Machine-learning estimates, not calculations

According to estimated r2SCAN+rVV10, Co₂Si(001)/As₂Se₃(010) (remark: this method failed a lab check: work of separation) has a separation work of 1.78 J/m^2.